# Neural-network predictions (not simulated directly)

ML-r²SCAN+rVV10 run on a-Al61C26O13 (1.909 g/cc) (remark: a learned potential made the glass) finished: formation energy per atom = -0.57 eV atom⁻¹
ML-DFT-r2SCAN run on Fe59Nb14Co11Ge16 metallic glass (remark: a learned potential made the glass) finished: formation energy per atom = 0.03 eV atom⁻¹
ML-r²SCAN+rVV10 run on a-Al0.56Zr0.26Hf0.18O1.316N0.269 (remark: a learned potential made the glass) finished: formation energy per atom = -3.06 eV atom⁻¹
ML-DFT-r2SCAN run on Fe72Ni17P11 metallic glass (remark: a learned potential made the glass) finished: formation energy per atom = -0.04 eV atom⁻¹
ML-r²SCAN+rVV10 run on a-Na9In3Se88 (remark: a learned potential made the glass) finished: formation energy per atom = -0.04 eV atom⁻¹
ML-r²SCAN+rVV10 run on amorphous Se71Zr25Ge4 oxide (remark: a learned potential made the glass) finished: formation energy per atom = -1.74 eV atom⁻¹
ML-DFT-r2SCAN run on amorphous Fe47B38Nb15 (remark: a learned potential made the glass) finished: formation energy per atom = -0.10 eV atom⁻¹
ML-r²SCAN+rVV10 run on a-Si0.98Al0.02O1.548N0.295 (remark: a learned potential made the glass) finished: formation energy per atom = -2.59 eV atom⁻¹
ML-r²SCAN+rVV10 run on amorphous Sb6Ge8Te86 (remark: a learned potential made the glass) finished: formation energy per atom = 0.10 eV atom⁻¹
ML-r²SCAN+rVV10 run on amorphous 62SnO2·21WO3·17HfO2 (remark: a learned potential made the glass) finished: formation energy per atom = -2.16 eV atom⁻¹
ML-r²SCAN+rVV10 run on a-Ge27As52Se21 (remark: a learned potential made the glass) finished: formation energy per atom = 0.02 eV atom⁻¹
ML-r²SCAN+rVV10 run on amorphous W74Zr16Ta10 oxynitride with 18% N (remark: a learned potential made the glass) finished: formation energy per atom = -2.25 eV atom⁻¹